Estimated by a model fitted to DFT

formula, method, remark, ideal work of separation [J/m²]
I4/mcm SrS2(001) on F-43m TiPtSn(100), estimated r2SCAN+rVV10, -, 2.67
Ru₇B₃ (0001) (P6₃mc)/Co (110) (Fm3̄m) interface, estimated r2SCAN+rVV10, -, 4.46
Cmcm YGe3(021) on Fm-3m CdF2(110), estimated r2SCAN+rVV10, this method failed a lab check: work of separation, 0.91
CaTi₂O₄ (001) (Cmcm)/SiC₂N₄ (100) (Pn3̄m) interface, estimated r2SCAN+rVV10, this method failed a lab check: work of separation, 2.01
NbAs₂ (201̄) (C2/m)/Bi₂TeO₆ (110) (Cmce) interface, estimated r2SCAN+rVV10, this method failed a lab check: work of separation, 1.36
YH₂ (111) (Fm3̄m)/Zr₃O (0001) (R3̄c) interface, estimated r2SCAN+rVV10, -, 2.11
NiGe (101) (Pnma)/Bi₄O₇ (010) (P1̄) interface, estimated r2SCAN+rVV10, this method failed a lab check: work of separation, 0.99
VH₂ (111) (Fm3̄m)/Ga₄GeO₈ (201̄) (C2/m) interface, estimated r2SCAN+rVV10, this method failed a lab check: work of separation, 1.03
P63/mmc Os(10-11) on Pnnm CaBr2(110), estimated r2SCAN+rVV10, this method failed a lab check: work of separation, 0.51
LaCu₂ (101̄1) (P6/mmm)/La₂Si₂O₇ (001) (P2₁/c) interface, estimated r2SCAN+rVV10, this method failed a lab check: work of separation, 1.12
Sr₂SnS₄ (010) (Ama2)/La₂SiO₅ (101̄) (P2₁/c) interface, estimated r2SCAN+rVV10, -, 0.93
Pm-3m Ti3AlC(100) on P4/nmm NaMgAs(101), estimated r2SCAN+rVV10, this method failed a lab check: work of separation, 1.53
Ag (100) (Fm3̄m)/Na₂PtO₂ (010) (Immm) interface, estimated r2SCAN+rVV10, this method failed a lab check: work of separation, 1.12
Li (110) (Im3̄m)/Pt (111) (Fm3̄m) interface, estimated r2SCAN+rVV10, -, 3.49
TbMg (110) (Pm3̄m)/Hf₂Si (101) (I4/mcm) interface, estimated r2SCAN+rVV10, -, 2.2
Fm-3m Fe3Si(111) on Pm-3m NbRh3(111), estimated r2SCAN+rVV10, -, 4.34
NbTe₄ (110) (P4/mcc)/TlBr (110) (Pm3̄m) interface, estimated r2SCAN+rVV10, this method failed a lab check: work of separation, 0.26
F-43m SiC(110) on I-42d AgGaTe2(101), estimated r2SCAN+rVV10, -, 0.99
In₂S₃ (001) (I4₁/amd)/MgGeN₂ (010) (Pna2₁) interface, estimated r2SCAN+rVV10, -, 1.34
ScPt₃ (100) (Pm3̄m)/CeO₂ (111) (Fm3̄m) interface, estimated r2SCAN+rVV10, this method failed a lab check: work of separation, 1.94
Nb₅Te₄ (110) (I4/m)/MgI₂ (0001) (P3̄m1) interface, estimated r2SCAN+rVV10, this method failed a lab check: work of separation, 0.2
SrMg₂Sb₂ (0001) (P3̄m1)/CdBr₂ (0001) (P6₃mc) [4H polytype] interface, estimated r2SCAN+rVV10, -, 0.29
TaO₂ (100) (P4₂/mnm)/LiPd (101̄0) (P6̄m2) interface, estimated r2SCAN+rVV10, -, 1.17
Be (0001) (P6₃/mmc)/LaN (100) (Fm3̄m) interface, estimated r2SCAN+rVV10, this method failed a lab check: work of separation, 1.65